Estimates for ideal, clean interfaces

Compound; Method; Remark; W_sep [J/m²]
PbFCl-type NdSF(001)/monoclinic ZnAs₂(100) interface; ML-r²SCAN+rVV10; -; 0.55
Pm-3m HoTl(110) on Pnma HfSi(001); ML-r²SCAN+rVV10; -; 2.26
D0a Cu₃Al(021)/orthorhombic CsO(011) interface; ML-r²SCAN+rVV10; this method failed a lab check: work of separation; 0.49
delafossite PtCoO₂(0001)/rhombohedral NiCl₂(0001) interface; ML-r²SCAN+rVV10; this method failed a lab check: work of separation; 0.86